ML estimates for known or invented materials

With ML-HSE06 with spin–orbit coupling, we obtain for In0.375Al0.25Ga0.375N/In0.3125Al0.1875Ga0.5N on GaN(10−10) (remark: this method failed a lab check) a conduction band step from In₀.₃₇₅Al₀.₂₅Ga₀.₃₇₅N to In₀.₃₁₂₅Al₀.₁₈₇₅Ga₀.₅N of 0.0 eV.
With ML-r2SCAN with hybrid band edges, we obtain for Hf₀.₉Ti₀.₁Te₂ on a GaN substrate (remark: a learned potential made the glass; this method failed a lab check) a conduction band step from GaN to Hf₀.₉Ti₀.₁Te₂ of 1.0 eV.
With ML-DFT (r2SCAN), we obtain for Ti₃Y₂SeO₈ (space group No. 194) (remark: without LO-TO splitting) a highest phonon wavenumber at q = 0 (without LO–TO splitting) of 786 cm^-1.
Calculations on the (102) face of barium telluride (Ba₅Te₇) (space group No. 129) with an ML model of the study of adsorption in HSE06 (starting from r2SCAN's structures) yield a ΔE_H* (HSE06) of 0.2 eV.